Provenance: each value below was estimated by a machine-learned model emulating the named method, and none was calculated or measured. Some random noise has been added.

The ML-estimated HSE06 prediction for the association energy (energy released on pairing, with all species neutral) of cuprite Cu2O containing substitutional Pd on the Cu site and Br substituting for O as nearest neighbours is about 1.0 eV.
For the complex formed when a single Pt interstitial joins the vacancy-dopant cluster SbV in Si (Fd-3m) (remark: all defects neutral), ML-estimated HSE06 gives the interstitial-to-cluster binding energy as about 4.28 eV.
Going by ML-estimated r2SCAN, the segregation energy (minimum dopant energy over interface sites minus its energy within the semiconductor) for the Na interstitial placed at the NiP-on-Si(110) interface (remark: an idealized interface) should be about -1.9 eV.
The ML-estimated HSE06 association energy (energy released on pairing, with all species neutral) for substitutional Cd as a nearest neighbour of Bi occupying one Si site in Si (Fd-3m) is 1.84 eV.
At the ML-estimated r2SCAN+rVV10 level, the relaxed separation work (lower of the values for leaving the impurity on the film or on the substrate) for a layer of RuAl(110) on a substrate of WC-ended ζ-Fe2N-type W2C(110) with C at 0.83 monolayer coverage sandwiched between them (remark: this method has passed no lab check, and failed one on pairs that react) is 3.0 J/m².
ML-estimated HSE06 predicts the defect-pair binding energy (all species neutral, positive for attraction) for the nearest-neighbour configuration of an extra Au atom on the monolayer and the Si-on-W substitution in monolayer WSe2 to be 1.8 eV.
Entry for Te on the Si sublattice adjacent to Ca at a site normally held by Si in silicon: ML-estimated HSE06 neutral complex binding energy = about 2.88 eV.
Note that the ML-estimated r2SCAN interfacial segregation energy (energy at the preferred interface site, taking the semiconductor interior as zero) for interstitial Hf located at the Si(111)/Er5Si3 (Mn5Si3 type) boundary (remark: an idealized interface) is about -1.94 eV.
For Cu(111) on Zr-ended aluminium diboride-type ZrB2(0001) with an amount of F equivalent to 1/2 ML between them (remark: not checked against measurements), the relaxed separation work expected from ML-estimated r2SCAN is about 0.1 J/m2.
Method: ML-estimated HSE06; property: binding energy; structure: Mn on the W sublattice next to a single H atom replacing S in monolayer WS2 (remark: all defects neutral); value: about 2.0 eV.
The ML-estimated r2SCAN result for the interfacial segregation energy (energy at the preferred interface site, taking the semiconductor interior as zero) of the V (bcc)/SiGe(110) interface with the Na interstitial (remark: an idealized interface) is about -1.00 eV.
The ML-estimated HSE06 result for the binding energy (neutral pair relative to its separate neutral parts, positive if bound) of a complex of interstitial Au and the Zn_i defect at nearest-neighbour separation in quartz-type GeO2 is 1.97 eV.
This section concerns Si containing Ta on a host lattice site and Y occupying one Si site as nearest neighbours (remark: all defects neutral), whose defect-defect binding energy in ML-estimated HSE06 is about 3.7 eV.
ML-estimated HSE06 predicts the sequential binding energy (energy with which the preformed neutral cluster holds one further neutral interstitial) for an extra Ti atom between lattice sites attached to a single Zn2V defect in Ge to be 2.7 eV.
With ML-estimated HSE06, the neutral-pair binding energy for an interstitial Cr atom paired with the Co_i defect at nearest-neighbour distance in bulk hexagonal BN is 1.20 eV.
